Crystal & Symmetry & Functional & Electronic part of the relative permittivity (ε$_{el}$) \\
\hline
FrPtIO6 & P312 & ML-DFT (r2SCAN) & 3.84 \\